compound	symmetry	method	ε∞
Ca4OF6	P42/nmc	ML-HSE06 hybrid DFT	2.24